# Machine-learning estimates for materials that may not exist (not calculations)

| formula | symmetry | functional | long-wavelength limit of the optical refractive index n∞ |
|---|---|---|---|
| Ca2HgGe | Fm-3m | ML-r2SCAN shifted to the HSE06 gap | 5.58 |
| FePu2Br6 | C2/m | ML-r2SCAN+rVV10 shifted to the HSE06 gap | 2.01 |
| Cs2InNiOF5 | P-4m2 | ML-r2SCAN+U shifted to the HSE06 gap | 1.63 |
| Li3BiPa2O9 | P-3m1 | ML-r2SCAN shifted to the HSE06 gap | 2.08 |
| ZnBa2O4 | I41/a | ML-r2SCAN+U shifted to the HSE06 gap | 2.01 |
| Cs10Hg3Cl16 | I4/m | ML-r2SCAN+rVV10 shifted to the HSE06 gap | 1.70 |
| Rb3AgS2 | R-3c | ML-r2SCAN+rVV10 shifted to the HSE06 gap | 1.87 |
| Mg2Cr2SiP2O15 | P4/ncc | ML-r2SCAN+U shifted to the HSE06 gap | 1.83 |
| Cs5Tl5Co2Ni3Cl20 | Pmmm | ML-r2SCAN+rVV10 shifted to the HSE06 gap | 1.88 |
| C16H12N2MgO8S4 | P-1 | ML-r2SCAN+rVV10 shifted to the HSE06 gap | 1.88 |
| Al7GaSe16 | Cccm | ML-r2SCAN+rVV10 shifted to the HSE06 gap | 2.57 |
| LiFeP3O9 | P212121 | ML-r2SCAN+U shifted to the HSE06 gap | 1.61 |